Estimates from a network trained on simulations for known or invented materials (not simulated directly)

We ran ML-HSE06 + spin-orbit coupling on the InP/ZnS0.25Se0.0625Te0.6875 heterojunction, (001) orientation, at the in-plane lattice constant of InP (remark: this method failed a lab check) and found that its barrier height for holes going from InP to ZnS0.25Se0.0625Te0.6875 is -0.24 eV.
We ran ML-HSE06 + spin-orbit coupling on In0.1875Ga0.8125As0.5P0.5/AlAs0.3125P0.6875 on GaP(001) (remark: this method failed a lab check) and found that its barrier height for holes going from In0.1875Ga0.8125As0.5P0.5 to AlAs0.3125P0.6875 is 0.80 eV.